| Compound | Symmetry | Theory | Remark | Result |
|---|---|---|---|---|
| C18H13FO2 | P21, No. 4 | ML-r2SCAN0 | - | εs 3.65 |
| non-crystalline Se0.54Sb0.29Te0.17 | - | ML-r2SCAN+rVV10 | a learned potential made the glass | formation energy relative to the pure elements -0.09 eV/atom |